Estimated by a model fitted to DFT

At the ML-predicted HSE06 level, the Al_Zn-Ni_Zn complex in zinc-blende ZnSe shows a binding energy of the pair in charge state +1 of 0.06 eV. According to ML-predicted HSE06, a complex of Be at a Ga site and Sb on the Ga site in zinc-blende GaAs (F-43m) has a binding energy for all-neutral constituents of 1.91 eV. At the surrogate HSE06 level, a nearest-neighbor pair of a K atom at an interstitial site and substitutional Pt on the Si sublattice in 3C-SiC (remark: shallow levels aren't counted) shows a 0/-1 ionization level above the VBM of 1.54 eV. According to surrogate HSE06, Be on Ga's site next to Sc on Ga's site in beta-Ga2O3 (C2/m) has a binding energy for E_F pinned at mid-gap of 0.11 eV. At the ML-HSE06 level, Mo at a Zr site beside Li on the Zr site in monoclinic ZrO2 shows a stabilization energy of the pair in Li_Zr(-3) + Mo_Zr(+2) → Li_Zr–Mo_Zr(-1) of 1.59 eV. According to ML-estimated HSE06, H interstitial [-1] in rutile GeO2 has an energy barrier for diffusion (excluding formation) of 0.71 eV. According to surrogate HSE06, a nearest-neighbor pair of a Zn_Te substitution and Al in place of one Zn atom in zinc-blende ZnTe has a complex binding energy for total charge 0 of 0.28 eV. At the estimated HSE06 level, Mg on C's site next to interstitial Li in diamond shows a binding energy for all-neutral constituents of 5.93 eV. At the ML-predicted HSE06 level, the Si_Ga-Cr_i complex in wurtzite GaN (P63mc) shows an energy released by the reaction Si_Ga(+1) + Cr_i(0) → Si_Ga–Cr_i(+1) of 0.25 eV. According to estimated HSE06, a nearest-neighbor pair of silicon in place of one indium atom and iron in place of one gallium atom in crystalline InGaZnO4, with Ga and Zn ordered in rows has a binding energy (positive if they attract) (Fe_Ga(-1) + Si_In(+1) → Fe_Ga–Si_In(0)) of 0.47 eV. According to ML-predicted HSE06, Fe on Hf's site next to interstitial Cu in baddeleyite-type HfO2 has a complex binding energy, Fe_Hf(-1) + Cu_i(+1) → Fe_Hf–Cu_i(0) of 1.02 eV. At the surrogate HSE06 level, tin in place of one boron atom next to a chlorine interstitial in BN (F-43m) (remark: shallow levels aren't counted) shows a distance of the +1/0 level below the conduction band of 2.73 eV. At the estimated HSE06 level, a defect pair of a vanadium interstitial defect and a P substitutional in diamond cubic silicon (Fd3̄m) (remark: shallow levels aren't counted) shows a transition level above valence band (+1/0) of 0.82 eV. According to estimated HSE06, a complex of substitutional Ta on the Mo site and substitutional Ti on the Mo site at nearest-neighbour separation in 2H-MoS2 (P63/mmc) (remark: shallow levels aren't counted) has a transition level above valence band (-2/-3) of 1.14 eV. According to ML-HSE06, the C_N-Li_Si complex in β-Si3N4 has a binding energy (positive if they attract) (C_N(-1) + Li_Si(-2) → C_N–Li_Si(-3)) of -0.33 eV. According to ML-estimated HSE06, a single As atom replacing La as a nearest neighbour of Ga at a site normally held by La in hexagonal La2O3 (remark: shallow levels aren't counted) has a +3/+2 level relative to the VBM of 0.35 eV.